# Properties predicted by machine learning for materials that may not exist (not simulated directly)

When Nb5Ta2Zr (Pm) is calculated with ML-r²SCAN, the resistivity times mean free path along best axis is 5.24 ×10⁻¹⁶ Ω m².